These calculated values have been blurred a little, so none is exact

zircon-type hafnium silicate, Ti atom occupying a Hf lattice site neighboring an O-site vacancy by approximate HSE06 (remark: some electrons of Ti_Hf–v_O(-3) may be the host's own) -> transition level above valence band (-2/-3) 6.53 eV
wurtzite GaN (P63mc), Fe on Ga's site next to interstitial Ga by approximate HSE06 (remark: Fe_Ga–Ga_i(+3) has rearranged away from the named sites) -> binding energy (positive if they attract) (Fermi level at the valence band's top) 1.15 eV
beta-Ga2O3 (C2/m), S on O's site next to a vacancy of O by approximate HSE06 -> transition level below conduction band (+2/0) 1 eV
lanthanum oxide (La2O3) (P-3m1), Be–vacancy pair moving on the La sublattice, hexagonal, net charge -4 by approximate r²SCAN (remark: The guest and the vacancy have formal charges of one sign, so they may repel, and be kept together only by the definition) -> migration barrier (within the (0 0 1) plane) 0.85 eV